# Machine-learning estimates for known or invented materials

When InAl3P4 [P-43m] (at 300 K) is calculated with ML-r2SCAN, the CV is 1.61 MJ/(m³ K).
When NaBaF3 [Pnma] (at 300 K) is calculated with ML-r2SCAN, the CV is 2.36 MJ/(m³ K).
When monoclinic Sn2Se3O [Pm] (at 300 K) is calculated with ML-r²SCAN+rVV10, the CV is 1.63 MJ/(m³ K).
We ran ML-r2SCAN on rhombohedral K4YAc3O8 [R-3m] (at 300 K) and found that its CV is 1.96 MJ/(m³ K).